Neural-network predictions (not calculations)

Task: estimate the ML-r2SCAN+rVV10 with HSE06 band edges result for monolayer arsenene on Pb(111) (remark: this method failed a lab check).
Answer: φ_Bn 0.59 eV

Task: estimate the ML-r2SCAN+rVV10 with HSE06 band edges result for tungsten disilicide (110)/Bi2Se3O10(100) (remark: this method failed a lab check).
Answer: φ_Bn 1.53 eV

Task: estimate the ML-r2SCAN+rVV10 result for amorphous Si0.69Al0.31O1.082N0.509 (remark: a learned potential made the glass).
Answer: formation energy -2.34 eV atom⁻¹

Task: estimate the ML-r2SCAN result for Zr2Nb7Pb (R-3m).
Answer: compression modulus 140 GPa

Q: What does ML-r2SCAN+rVV10 give for Fm-3m HfB12(100) on Fm-3m ZrO2(111) (remark: this method failed a lab check)?
A: The interfacial work of separation is 1.92 J/m2.

Q: What does ML-r2SCAN give for As2NiRh (I4/mmm)?
A: The plasma energy is 5.41 eV.

Task: estimate the ML-r2SCAN result for antimony in ruthenium at 800 K.
Answer: Gibbs energy of GB segregation -0.76 eV

Task: estimate the ML-r2SCAN result for RhSiS(1 0 0) surface (P21/c) (from the bulk band edges).
Answer: ionization potential 5.66 eV

Task: estimate the ML-r2SCAN on a learned potential's paths result for N migration by the vacancy mechanism in Pr3UN4 (P2/c) (path: the easiest).
Answer: E_m 2.46 eV

Task: estimate the ML-HSE06 + SOC result for the Al0.6875Ga0.3125As0.25P0.625Sb0.125/In0.8125Ga0.1875As heterojunction on a (001) GaP0.0625Sb0.9375 substrate (remark: this method failed a lab check).
Answer: E_c(In0.8125Ga0.1875As) - E_c(Al0.6875Ga0.3125As0.25P0.625Sb0.125) -0.59 eV

Q: What does ML-r2SCAN+rVV10 give for amorphous Si31N26H22B21 (2.011 g/cc) (remark: a learned potential made the glass)?
A: The formation energy is -0.40 eV atom⁻¹.

Q: What does ML-r2SCAN give for CeTl2ZnCuF14(1 0 -1) surface (P-1) (from the bulk band edges)?
A: The ionization potential is 8.47 eV.

Task: estimate the ML-r2SCAN result for Sr2Au3CdGa4 (P-4m2).
Answer: modulus of rigidity 26.0 GPa

Q: What does ML-r2SCAN give for Al/Ta site exchange in Ba2AlTaO6 (Fm-3m) (charge: 0)?
A: The total energy change on exchanging the positions of two nearby atoms is 1.42 eV.

Task: estimate the ML-r2SCAN+rVV10 with HSE06 band edges result for the ruthenium(10-11)/1L-GeS junction (remark: this method failed a lab check).
Answer: φ_Bn 0.79 eV

Q: What does ML-r2SCAN give for Ta2NbMn3 (P4/mmm)?
A: The formation energy from the elements is -0.10 eV atom⁻¹.

Q: What does ML-HSE06 give for SrNb2TcO4 (P4)?
A: The predicted VBM–CBM gap is 0.00 eV.

Task: estimate the ML-r2SCAN result for Mg9Sn5C13 (Immm).
Answer: compression modulus 90 GPa

Q: What does ML-r2SCAN, quasi-harmonic to first order give for LaCoSi (P4/nmm)?
A: The average linear CTE at 300 K (r2SCAN) is 10.2 ppm/K.

Q: What does ML-r2SCAN give for a-SiO2/BeO_x/a-HfO2 (3.6×10¹⁴ Be atoms/cm² in the interlayer) (remark: a learned potential made the glass; this method failed a lab check; the HfO2 is largely crystalline)?
A: The gate threshold voltage shift is 0.054 V.

Q: What does ML-r2SCAN give for Sn2ZrTiTe6 (P21/c)?
A: The ε_∞ (r2SCAN) is 21.7.

Q: What does ML-HSE06 + SOC give for the In0.5Al0.0625Ga0.4375As/In0.4375Al0.5Ga0.0625P heterojunction on a (001) GaAs substrate (remark: this method failed a lab check)?
A: The E_v(In0.5Al0.0625Ga0.4375As) - E_v(In0.4375Al0.5Ga0.0625P) is 0.90 eV.

Q: What does ML-r2SCAN+rVV10 give for a neutral missing Se atom (v_{Se}) in BPTeSe3 (P-1) (Se-rich)?
A: The ΔE_f is 1.15 eV.

Task: estimate the ML-HSE06 result for Cu2(SO3)2(SO4) (C2/c).
Answer: formation energy from the elements -1.07 eV atom⁻¹